Properties predicted by machine learning for materials that may not exist.

crystal, symmetry, system, functional, result
monolayer MoS2 on Ti(0001), -, -, ML-r²SCAN+rVV10, Wad (unrelaxed) 3.0 J/m^2
Ta4SiSe8, F-43m, -, ML-r2SCAN, plasma frequency 1.6 eV
PtCoO2–β-Ga2O3(100) interface, -, -, ML-r2SCAN, energy per unit interface area 0.3 J/m^2
TiZr3O8, Immm, "Zr and Ti on each other's sites, charge: 0", ML-r2SCAN, energy required to interchange two atoms on nearby lattice sites -0.2 eV